Machine-learning estimates, not calculations

Calculations on In in interstitial configuration in the +3 charge state in Y3Al5O12 (garnet) with ML-estimated r2SCAN yield a diffusion barrier of 1.1 eV.

With surrogate r2SCAN, we obtain for migration of interstitial Ta in ZrO2 (P42/nmc) (tetragonal, charge +4) a migration enthalpy of 2.46 eV.